Estimates, from a fitted model

For each compound: ML-estimated resistivity [μΩ cm]; ML-estimated melting point [K]; ML-estimated volume per atom [Å³ per atom]; ML-estimated energy of formation [eV/atom]
ZrCuSi = 64 1917 15.62 -0.71
NbMoAl$_{1.5}$Ni$_{4.5}$ = 106 1557 12.89 -0.34
PrMo$_2$Te$_2$C = 147 1705 21.0 -0.54
Cu$_{1.08}$S$_{0.2325}$Mn$_{0.6975}$As$_{0.99}$ = 204 1171 15.61 -0.25
SnAu$_2$ = 27.2 848 19.47 -0.12
Ba$_3$Li$_2$Al$_2$Cd$_3$Ge$_5$ = 71 1163 23.8 -0.48
Mo2Al2C = 89 1943 13.43 -0.29
Ni2 Te4 Tm1 = 111 1308 23.2 -0.68
CsNi$_2$As$_2$ = 82 1260 22.8 -0.46
HoSi₂Rh₁.₄Ru₀.₆ [I4/mmm, no. 139] = 39.9 2148 15.95 -1.05
Ca$_3$Al$_{1.95}$Sn$_{11.05}$Ir$_4$ [#223] = 183 1321 22.0 -0.54
SrEuBi = 178 1639 37.8 -0.96
YGa$_3$ = 18.7 1264 19.26 -0.59
Co$_3$Sn$_2$Te$_2$ [#166] = 297 1122 18.59 -0.18
Pr$_3$Ni$_{1.84}$Fe$_{0.16}$B$_2$N$_{2.92}$ = 95 1777 13.75 -1.11
Al$_3$Sc$_{0.6}$Zr$_{0.4}$ = 16.0 1730 17.41 -0.51
GaAu$_{0.85}$Ag$_{0.15}$ [#221] = 23.6 703 17.29 -0.20
Co3N = 95 1312 9.86 0.03
BiO = 43.7 1064 17.99 -1.03
LiHfZrTaNbC$_5$ = 65 2891 11.57 -0.76
Na$_{0.1}$Al$_{0.98}$Si$_{1.9}$Ga$_{0.014}$ = 56 1061 18.67 -0.04
Ca$_{0.2}$Ba$_{0.8}$Cu$_{1.86}$P$_2$ = 64 1398 18.91 -0.68
Tb$_{0.99}$Gd$_{0.01}$ = 126 1591 32.2 -0.06
CaNi$_5$ = 17.5 1591 13.74 -0.14
PrPt$_2$B$_2$O = 83 1898 13.41 -1.28
HfSiO = 44.4 2217 13.39 -2.00
YTiIn$_4$ = 39.0 1346 22.6 -0.40
In$_4$Pd$_9$ = 17.9 1470 16.07 -0.57
Ni2TeAu3 = 44.9 1094 16.65 -0.04
ZrFeAs$_2$ = 348 1642 16.84 -0.73
Ni$_5$Si$_{0.7}$P$_{0.3}$Sr$_2$ = 61 1379 16.56 -0.37